Sn4Pd6Ba (space group P-6m2) was studied in ML-DFT-r2SCAN, where its resistivity at 300 K equals 33 μΩ cm. Within ML-r2SCAN+rVV10 with HSE06 band edges, ScPO4(100) (zircon type) with a V(110) overlayer is found to have an electron barrier of 1.9 eV. Within ML-r2SCAN+rVV10 with HSE06 band edges, LaMg3(110) (Fm-3m)/BiFeO3(11-20) (R3c) (remark: this method failed a lab check) is found to have an electron barrier of 0.8 eV. In3C3Co2 (space group P-4m2) was studied in ML-DFT-r2SCAN, where its estimated band gap equals 0.0 eV. Within ML-DFT-r2SCAN, PtLiTeO6 (space group P-31c) is found to have an estimated band gap of 0.0 eV. the interface between crystalline Re3W and a-Al2O3 was studied in ML-DFT-r2SCAN (remark: a learned potential made the glass; this method failed a lab check), where its effective work function equals 4.6 eV. the Al(110)–monolayer GeS interface was studied in ML-r2SCAN+rVV10, where its unrelaxed work of separation equals 1.1 J/m². A (102)-oriented surface of Al2MgSiAs4 (space group I-42m) was studied in ML-DFT-r2SCAN, where its ionization potential equals 5.5 eV. Within ML-DFT-r2SCAN, a (10-17)-oriented surface of SnFe9 (space group R-3m) is found to have a work function of 4.3 eV. Ge13Ga87 amorphous alloy was studied in ML-DFT-HSE06 (remark: a learned potential made the glass), where its estimated gap without tail states equals 1.9 eV. N3Au2Zn2P4 (space group P-3m1) was studied in ML-DFT-r2SCAN, where its bulk modulus equals 108 GPa. WO3(010) (monoclinic tungsten trioxide type) with a Pt(111) overlayer was studied in ML-r2SCAN+rVV10 with HSE06 band edges, where its electron barrier equals 0.2 eV.